Estimated by a model fitted to DFT

ML-predicted r2SCAN+rVV10 run on Se(10-10) deposited on Na3P(0001) finished: work per unit area to separate the interface into two free surfaces = 1.1 J m⁻²
ML-predicted r2SCAN+rVV10 run on Ti(0001) bonded to M′-fergusonite-structured YTaO4(−111) (remark: this method failed a lab check: a work of adhesion's change between two substrates) finished: reversible work per unit area to separate the interface into two free surfaces = 2.5 J m⁻²
ML-predicted r2SCAN+rVV10 run on SmSI(0001) deposited on MgBe2N2(0001) finished: work per unit area to separate the interface into two free surfaces = 0.2 J m⁻²
ML-predicted r2SCAN+rVV10 run on K(110) bonded to spinel-structured MgAl2O4(001) (remark: this method failed a lab check: a work of adhesion's change between two substrates) finished: reversible work per unit area to separate the interface into two free surfaces = 0.3 J m⁻²
ML-predicted r2SCAN+rVV10 run on Mo5Si3(110) deposited on Mo3Ge(100) finished: work per unit area to separate the interface into two free surfaces = 4 J m⁻²
ML-predicted r2SCAN+rVV10 run on Cu2O(111) deposited on K3As(10-10) finished: work per unit area to separate the interface into two free surfaces = 0.7 J m⁻²
ML-predicted r2SCAN+rVV10 run on Pd3Sn(100) deposited on YPd3(100) finished: work per unit area to separate the interface into two free surfaces = 4.1 J m⁻²
ML-predicted r2SCAN+rVV10 run on MgTiO3(0001) deposited on YAlO3(110) finished: work per unit area to separate the interface into two free surfaces = 1.8 J m⁻²